Estimates for ideal, clean interfaces

Within surrogate r²SCAN+rVV10, Pt₂Ge(101̄0)/KCl(100) (remark: this method failed a lab check: work of separation) is found to have a work of separation of 0.4 J/m². Within surrogate r²SCAN+rVV10, Ir(110)/CoSn(101̄0) is found to have a work of separation of 4.3 J/m². ZrMo₂(110)/InAs(110) was studied in surrogate r²SCAN+rVV10 (remark: this method failed a lab check: work of separation), where its work of separation equals 2.7 J/m². Within surrogate r²SCAN+rVV10, TaB(010)/hexagonal MoS₂(0001) (remark: this method failed a lab check: work of separation) is found to have a work of separation of 1.9 J/m².